About these data: all values are estimated by a machine-learned model of the named method and are neither calculated nor measured. Some random noise has been added.

With exchange and correlation described by ML-predicted HSE, the complex binding energy (positive means attraction) for neutral defects for a cadmium–lanthanum defect pair (CdGe–LaGe) in diamond-cubic Ge (Fd-3m) is 1.32 eV.
Property: E<sub>b</sub> for neutral defects (isolated defects minus complex); system: interstitial Na next to interstitial Ta in diamond cubic Si (Fd-3m); ML-predicted HSE value: about 1.04 eV.
The ML-predicted HSE prediction for the binding energy for neutral defects (isolated defects minus complex) of a Bi substitutional on Si paired with a Bi substitutional on Si in zinc-blende SiGe (F-43m, compositionally ordered alloy) is 0.17 eV.
System: the copper interstitial bound to a vacancy with two Zn on neighbouring lattice sites in Ge (remark: all defects neutral); functional: ML-predicted HSE; stepwise interstitial binding energy: 2.8 eV.
When As on Si's site next to interstitial Zr in zinc-blende SiGe (F-43m, an ordered alloy) is treated with ML-predicted HSE, the binding energy Eb for neutral defects (positive = bound) is 0.22 eV.
For reference, the ML-predicted HSE E_b (neutral defects, positive means attraction) for the complex formed by Ba replacing Si and Cu replacing Si (Ba_Si–Cu_Si) in zinc-blende SiGe (compositionally ordered alloy) is about 1.3 eV.
The table lists the ML-predicted HSE interstitial binding energy (relative to the existing neutral cluster and a distant neutral interstitial, positive if bound) for the Sn4V complex in diamond cubic Si (Fd-3m) after capturing an interstitial titanium atom as 1.4 eV.
The vacancy-dopant cluster binding energy (amount by which the neutral cluster lies below all its isolated neutral parts) for a cluster of one B and one Sb substituted next to a vacancy in diamond cubic Si, according to ML-predicted HSE, is 2.23 eV.
